In0.9375Ga0.0625As0.5625P0.4375/In0.75Al0.25As0.4375P0.5625 interface on a (001) GaSb substrate
functional: ML-HSE06+SOC
remark: this method failed a lab check
ΔEc (In0.75Al0.25As0.4375P0.5625 relative to In0.9375Ga0.0625As0.5625P0.4375): 0.37 eV

Sn in the Rh matrix (T = 800 K)
functional: ML-r2SCAN
free energy of grain boundary segregation: -0.53 eV